crystal & space group & method & product of resistivity and electron mean free path along the most favourable axis [×10⁻¹⁶ Ω m²] \\
\hline
La2Ir3PdSi4 (lanthanum iridium palladium silicide) & P-4m2, #115 & ML-r²SCAN & 11.3 \\
Pt5Ga6 & Immm & ML-r²SCAN & 13.0 \\
Ba2CaRh6 intermetallic & P6/mmm, #191 & ML-r²SCAN & 11.3 \\
YPtPdSi2 (yttrium platinum palladium silicide) & P4/nmm, #129 & ML-r²SCAN & 10.8 \\
Ba2La3Co12Sn6Ge5 & Cmmm, #65 & ML-r²SCAN & 21.3 \\
Y2Cu7Al3 intermetallic & P2/m, #10 & ML-r²SCAN & 10.6 \\
TeZr2Cu4Al & R-3m, #166 & ML-r²SCAN & 19.4 \\
Y3Ir7Si2 & R-3m & ML-r²SCAN & 16.7 \\
CaMgSn2 intermetallic & P4/mmm, #123 & ML-r²SCAN & 10.4 \\
Ni7Al3 intermetallic & Pmm2, #25 & ML-r²SCAN & 12.6 \\
LaSn3Rh intermetallic & Cm, #8 & ML-r²SCAN & 21.1 \\
La6Zn2In4C3 (lanthanum zinc indium carbide) & R-3m, #166 & ML-r²SCAN & 24.3 \\